# Surrogate-model predictions (not simulated directly)

ML-r²SCAN+rVV10 predicts that CdC4N2H4Cl2 (C2/m) has a vib. free energy (200 K) of 161.9 meV per atom.

ML-r2SCAN predicts that BiTaO (Fmmm) has a resistivity–mean free path product along the best axis of 11.6 ×10⁻¹⁶ Ω m².